Surrogate-model predictions

surrogate r²SCAN+rVV10 run on cubic PrB6(111)/rhombohedral B6P(0001) junction (remark: this method failed a lab check: work of separation) finished: work of separation W_sep = 3 J m-2